# Estimates from a network trained on simulations for materials that may not exist

Task: estimate the ML-r2SCAN+rVV10 with HSE06 band edges result for CoGa (110)/strontium titanate (110) (remark: this method failed a lab check).
Answer: barrier height ΦBn 0.20 eV

Q: What does ML-r2SCAN+rVV10 with HSE06 band edges give for ruthenium (10-11)/Sr2GeSe4 (010) (remark: this method failed a lab check)?
A: The barrier height ΦBn is 0.56 eV.

Q: What does ML-r2SCAN+rVV10 with HSE06 band edges give for cobalt aluminide (110)/aluminum antimonide (110) (remark: this method failed a lab check)?
A: The barrier height ΦBn is 0.74 eV.

Q: What does ML-r2SCAN+rVV10 with HSE06 band edges give for indium (001)/magnesium orthosilicate (100) (remark: this method failed a lab check)?
A: The barrier height ΦBn is 3.15 eV.

Task: estimate the ML-r2SCAN+rVV10 with HSE06 band edges result for calcium (111)/zinc gallate (100) (remark: this method failed a lab check).
Answer: barrier height ΦBn 0.22 eV

Task: estimate the ML-r2SCAN+rVV10 with HSE06 band edges result for V3Ge (100)/Cu2ZnSiTe4 (001) (remark: this method failed a lab check).
Answer: barrier height ΦBn 0.61 eV

Task: estimate the ML-r2SCAN+rVV10 with HSE06 band edges result for nickel antimonide (10-11)/calcium oxide (100) (remark: this method failed a lab check).
Answer: barrier height ΦBn 2.37 eV

Task: estimate the ML-r2SCAN+rVV10 with HSE06 band edges result for P21/m Nb2Se3(10-1) on Pnma Mg2SiO4(100) (remark: this method failed a lab check).
Answer: barrier height ΦBn 4.65 eV